About these data: all values are estimated by a machine-learned model of the named method and are neither calculated nor measured. Some random noise has been added.

Method: ML-predicted HSE06; property: binding energy (energy released when two neutral defects form a neutral pair); structure: the 1NN complex of Pt substituting for Si with a substitutional Ni atom in Si (Fd-3m); value: 0.4 eV.
ML-predicted HSE06 incremental binding energy (separate cluster and interstitial minus the combined complex, all neutral) for one H atom in an interstitial position attached to a vacancy decorated with three Sb on adjacent substitutional sites in Si (Fd-3m): 2.6 eV.
At the ML-predicted HSE06 level, the incremental binding energy (separate cluster and interstitial minus the combined complex, all neutral) for an interstitial Mn atom held at the vacancy-centred Sb3V cluster in Ge is about 2.0 eV.
The short answer is that the ML-predicted HSE06 association energy (energy released on pairing, with all species neutral) for the Pt interstitial in the first coordination shell of a single H interstitial in germanium is 1.3 eV.
For reference, the ML-predicted HSE06 pair binding energy for the first-neighbour pair formed by the P_Si substitutional defect and the Ag-on-Ge substitution in SiGe, ordered as zinc blende (the real alloy is random) (remark: all defects neutral) is about 1.5 eV.
For reference, the ML-predicted HSE06 pair binding energy (neutral charge states, negative if unbound) for Pd on a host lattice site and Re on a host lattice site in adjacent positions in the germanium lattice is 0.5 eV.
In this work, the pair binding energy (neutral charge states, negative if unbound) for a defect pair in silicon with one Sr atom in place of a host Si atom next to Ta occupying one Si site at the ML-predicted HSE06 level is 3.0 eV.
The ML-predicted HSE06 functional places the complex binding energy (sum of the two neutral formation energies minus that of the neutral pair) for a single Zr interstitial and one Cr atom in an interstitial position side by side in germanium at 1.72 eV.
Next is one O atom in an interstitial position adjacent to Bi on a host lattice site in Si, where ML-predicted HSE06 puts the pair stabilization energy (energy saved by combining two neutral defects into a neutral complex) at 0.62 eV.
The ML-predicted HSE06 functional places the neutral-interstitial binding energy for the Cu interstitial added to a vacancy decorated with four B on adjacent substitutional sites in silicon at 2.1 eV.
When Si with the Au-on-Si substitution sitting right next to Ag occupying one Si site (remark: all defects neutral) is treated with ML-predicted HSE06, the binding energy is 1.13 eV.
For the 1NN complex of a substitutional O atom with one Cr atom in place of a host Ge atom in germanium (remark: all defects neutral), ML-predicted HSE06 gives the binding energy as 2.42 eV.
In the ML-predicted HSE06 description of substitutional Ta on the Si site directly beside the Cd_Ge substitutional defect in SiGe, ordered as zinc blende (the real alloy is random), the pair binding energy (neutral charge states, negative if unbound) is about 1.5 eV.
The ML-predicted HSE06 prediction for the association energy (energy released on pairing, with all species neutral) of SiGe (F-43m) containing one Au atom in place of a host Si atom and the V_Ge defect as nearest neighbours is about 1.07 eV.
